# Approximate values from a learned model for known or invented materials

ML-r²SCAN run on SiSnO4 in I41md, Sn and Si on each other's sites, charge: 0 finished: antisite pair formation energy (nearby sites) = -0.4 eV
ML-r²SCAN+U run on Y2FePdO6 in No. 14, single Y ↔ Fe site swap, charge: 0 finished: antisite pair formation energy (nearby sites) = 1.3 eV
ML-r²SCAN run on SrCo4B4 in No. 86, single Sr ↔ Co site swap, charge: 0 finished: antisite pair formation energy (nearby sites) = 6.9 eV
ML-r²SCAN+rVV10 run on Pa2Se in P4/nmm, Se and Pa on each other's sites, charge: 0 finished: antisite pair formation energy (nearby sites) = 3.1 eV
ML-r²SCAN run on Mo4Cu2O in C2, Cu and Mo on each other's sites, charge: 0 finished: antisite pair formation energy (nearby sites) = 1.2 eV
ML-r²SCAN run on Rb3AsF6 in No. 146, single F ↔ As site swap, charge: 0 finished: antisite pair formation energy (nearby sites) = 2.5 eV
ML-r²SCAN run on Au6AlSi in No. 4, single Al ↔ Au site swap, charge: 0 finished: antisite pair formation energy (nearby sites) = 0.4 eV
ML-r²SCAN run on KScMo12S26 in No. 174, single S ↔ K site swap, charge: 0 finished: antisite pair formation energy (nearby sites) = 4.5 eV
ML-r²SCAN run on NiNb3S6 in No. 182, single Ni ↔ Nb site swap, charge: 0 finished: antisite pair formation energy (nearby sites) = 2.2 eV
ML-r²SCAN run on Hf2Ru in No. 164, single Hf ↔ Ru site swap, charge: 0 finished: antisite pair formation energy (nearby sites) = 2.6 eV
ML-r²SCAN run on BaTiNb2O8 in No. 164, single Ti ↔ Nb site swap, charge: 0 finished: antisite pair formation energy (nearby sites) = 0.9 eV
ML-r²SCAN run on Y6Si5 in No. 72, single Y ↔ Si site swap, charge: 0 finished: antisite pair formation energy (nearby sites) = 3.7 eV
ML-r²SCAN run on PrMgSn in I4/mmm, Pr and Sn on each other's sites, charge: 0 finished: antisite pair formation energy (nearby sites) = 3.7 eV
ML-r²SCAN run on Ti2Cd2B3 in No. 63, single Cd ↔ B site swap, charge: 0 finished: antisite pair formation energy (nearby sites) = 3.6 eV
ML-r²SCAN run on Na3VO4 in C2/c, Na and V on each other's sites, charge: 0 finished: antisite pair formation energy (nearby sites) = 4.1 eV
ML-r²SCAN+rVV10 run on SrBiAgSe3 in No. 11, single Bi ↔ Sr site swap, charge: 0 finished: antisite pair formation energy (nearby sites) = 0.6 eV
ML-r²SCAN run on YGaN2 in No. 26, single Ga ↔ Y site swap, charge: 0 finished: antisite pair formation energy (nearby sites) = 1.0 eV
ML-r²SCAN run on Ni5Ru3 in No. 55, single Ru ↔ Ni site swap, charge: 0 finished: antisite pair formation energy (nearby sites) = -0.1 eV
ML-r²SCAN+rVV10 run on AuSbS3 in No. 57, single S ↔ Sb site swap, charge: 0 finished: antisite pair formation energy (nearby sites) = 2.1 eV
ML-r²SCAN run on Na3VS4 in P-421c, V and Na on each other's sites, charge: 0 finished: antisite pair formation energy (nearby sites) = 2.7 eV
ML-r²SCAN+U run on K3MnO3Se in No. 161, single K ↔ Mn site swap, charge: 0 finished: antisite pair formation energy (nearby sites) = 4.4 eV
ML-r²SCAN run on IrPdPt6 in No. 44, single Pt ↔ Pd site swap, charge: 0 finished: antisite pair formation energy (nearby sites) = -0.1 eV
ML-r²SCAN run on ordered Al0.875Ga0.125N in No. 8, single Al ↔ Ga site swap, charge: 0 finished: antisite pair formation energy (nearby sites) = -0.2 eV
ML-r²SCAN+rVV10 run on KGaTe2 in No. 43, single Ga ↔ K site swap, charge: 0 finished: antisite pair formation energy (nearby sites) = 2.3 eV
ML-r²SCAN run on AgPd2Ge2 in I4/mmm, Ge and Pd on each other's sites, charge: 0 finished: antisite pair formation energy (nearby sites) = 1.2 eV
ML-r²SCAN run on Pd3TeO6 in No. 206, single Pd ↔ Te site swap, charge: 0 finished: antisite pair formation energy (nearby sites) = 1.7 eV
ML-r²SCAN run on Mn5As4 in Cmc21, As and Mn on each other's sites, charge: 0 finished: antisite pair formation energy (nearby sites) = 2.6 eV
ML-r²SCAN run on cerium oxyfluoride in No. 221, single F ↔ O site swap, charge: 0 finished: antisite pair formation energy (nearby sites) = 0.8 eV
ML-r²SCAN run on Cu8AgSn3Pt5 in No. 166, single Cu ↔ Sn site swap, charge: 0 finished: antisite pair formation energy (nearby sites) = 0.7 eV
ML-r²SCAN run on OsGa3 in No. 136, single Ga ↔ Os site swap, charge: 0 finished: antisite pair formation energy (nearby sites) = 4.2 eV
ML-r²SCAN run on aluminum arsenide in No. 216, single As ↔ Al site swap, charge: 0 finished: antisite pair formation energy (nearby sites) = 3.4 eV
ML-r²SCAN run on ScMgSn in No. 194, single Mg ↔ Sn site swap, charge: 0 finished: antisite pair formation energy (nearby sites) = 1.4 eV